Neural-network predictions for possibly hypothetical materials.

[ML-r2SCAN] platinum in No. 194, isolated V impurity: E_sol relative to the pure solute element = -2.6 eV